These calculated values have been blurred a little, so none is exact.

For the transition level above valence band (-2/-4) of the Sr(Hf)-Sr(Hf) associate in monoclinic ordered Hf0.5Zr0.5O2 (Pc, #7, long-range-ordered alloy) (remark: Sr_Hf–Sr_Hf(-4) can rearrange into a lower defect), approximate r2SCAN yields about 0.6 eV.
Applied to the HfSiS/WSe2 monolayer junction, approximate r²SCAN+rVV10 gives the unrelaxed work of separation as 0.1 J/m².
In the case of Co diffusing interstitially in AlN (neutral charge state, unpaired electrons: 1) (remark: The lowest form's or the saddle's largest moves, in the smaller cell and then in HSE06, add up to over 0.8 Å, so HSE06's value is less sure), the migration barrier (within the (0 0 1) plane) from approximate HSE06 is about 0.65 eV.
Here the segregation energy from the bulk for a-Ti0.50Si0.50/Si (wide contact sample 1, dopant: Se_Si, plane 4, site 1, NN: 4 Si) is given by approximate r²SCAN (Ansatz, on VASP's structure) as -1.15 eV.
Applied to Cmcm Pd3S(001) on F-43m AlSb(110) (remark: this method failed a lab check: a barrier's change between two metals on one substrate), approximate r²SCAN+rVV10 with HSE06 band edges gives the hole barrier as 0.3 eV.
With exchange and correlation described by approximate r2SCAN, the segregation energy at the deepest site for lead in hexagonal close-packed cobalt at 850 K is about -0.8 eV.
System: the Ca(Y)-Ge(Y) associate in cubic Y2O3 (Ia-3, #206) (remark: some electrons of Ca_Y–Ge_Y(-3) may be the host's own; some electrons of Ca_Y–Ge_Y(-4) may be the host's own); functional: approximate PBE0; transition level above valence band (-3/-4): 5.69 eV.
